Machine-learning estimates, not calculations

Formula & Theory & Work of separation (WoS) [J/m²] \\
\hline
Cmcm NbB(010) on I4/m Ti4O5(100) & estimated r2SCAN+rVV10 & 3.14 \\